crystal; space group; functional; remark; result
P-6m2 LiPd(10-11) on F-43m AlAs(110), fit 2; -; ML-r²SCAN+rVV10 with HSE06 band edges; this method failed a lab check; n-type Schottky barrier 0.85 eV
Au2In6Pd3; P-1, #2; ML-r2SCAN; -; bulk modulus K 94 GPa
Pm-3m FeCo(110) on P63/mmc Ru2B3(10-10); -; ML-r²SCAN+rVV10; this method failed a lab check; work of interfacial separation 4.43 J/m^2
GeMo4Se8; F-43m, #216; ML-HSE06; -; estimated energy gap 0.68 eV
CrIr–a-ZrO2 interface, with 4.5 O/nm² at the interface; -; ML-r2SCAN; a learned potential made the glass; unrelaxed interfacial separation energy per unit area 2.98 J/m^2
AgNbO3–K0.5Ag0.5Ta0.75Sb0.25O3 heterointerface, strained to KTaO3 (001); -; an ML model of a dielectric-dependent hybrid+SOC; this method failed a lab check; CBO (K0.5Ag0.5Ta0.75Sb0.25O3 relative to AgNbO3) 0.81 eV
InAs(110) contacted by PdCu3; -; ML-r2SCAN; -; interfacial energy 0.68 J/m^2
Ag3LaP2S8; Pm, #6; ML-HSE06; -; electronic part of the relative permittivity (εel) 5.47
amorphous Hf76Pt14Ti10 oxide; -; ML-r2SCAN; a learned potential made the glass; zero-frequency dielectric constant 19.3
Ni(111) on AlF3(10−10) (rhombohedral trifluoride structure); -; ML-r²SCAN+rVV10 with HSE06 band edges; -; n-type Schottky barrier 2.62 eV
Hf2IrMg2Ni2Pd; P3m1, #156; ML-r2SCAN; -; bulk modulus K 144 GPa
BiPt9Y2; P4/mmm, #123; ML-r2SCAN; -; E_f -0.72 eV per atom